All results below come from a machine-learned surrogate that estimates what the named method would give; none is a calculation or measurement. Some random noise has been added.

According to estimated HSE06, the pair binding energy for neutral pair from neutral constituents (positive if bound) for the tungsten–ruthenium complex (W_Si–Ru_Si) in diamond cubic elemental silicon equals about 1.0 eV.
As for a vacancy of Ge next to Y on Ge's site in diamond-cubic Ge (Fd-3m), the binding energy (positive if they attract) (between neutral defects) with estimated HSE06 comes out at about 3.23 eV.
[estimated r2SCAN] The relaxed adhesion energy (work per area to split the interface, minimized over which surface keeps the impurity) for W (110) in contact with B-terminated HfB2 (0001) across an interface containing S at an areal density of 5.9 nm^-2 (remark: not checked against measurements) is about 0.2 J/m².
For In (101) on LiF (001) with F at a dose of 9.0e14 cm^-2 where the two meet (remark: this method failed a lab check: a work of adhesion's change between two substrates), the impurity-modified work of separation expected from estimated r²SCAN+rVV10 is 0.3 J/m².
The estimated r²SCAN+rVV10 number for the interfacial work of separation (both surfaces relaxed, impurity retained by the one that binds it more strongly) of Al (001)/C49-structured TiSi2 (001) with a sheet density of 4.2e14 Cl atoms per cm² between film and substrate (remark: this method has passed no lab check, and failed one on pairs that react) is about 0.71 J/m².
With exchange and correlation described by estimated r2SCAN, the interfacial work of separation for the interface between Pt (111) and PdCoO2 (01-12) containing an amount of S equivalent to 1/2 ML (remark: not checked against measurements) is 0.6 J/m².
The value we adopt for the estimated r²SCAN+rVV10 work of separation of TiN (001) on rutile-structured TiO2 (100) with Si at an areal density of 13.6 nm^-2 between them (remark: this method failed a lab check: a work of adhesion's change between two substrates) is 1.12 J/m².
Turning to substitutional Sb on the Se site next to an extra Mo atom on the monolayer in ML WSe2, the estimated HSE06 neutral-pair binding energy amounts to about 1.6 eV.
Estimated HSE06 predicts the E_bind (neutral defects, positive means attraction) for substitutional P complexed with an interstitial Nb atom in Si-I to be 0.5 eV.
